Estimates, from a fitted model

Columns: ML-estimated formation enthalpy per atom [eV/atom]; ML-estimated volume per atom [Å³]
PaTi₂Br₁₃ | -1.4, 34
ThPd₂ | -0.9, 20
Rb₆Li₃La₃Th₂Cl₂₆ | -2.5, 29
Li4NpTe5 | -1.0, 26
UTi₂ | 0.01, 19.4
Cs₄UO₅ | -2.5, 23
PaI₅ | -1.0, 43
Pu5S8 | -2.1, 22
Th2O3 | -3.7, 15.9
NpCl₂ | -2.2, 26
Cs₃UNd₃Te₇Sn | -1.4, 39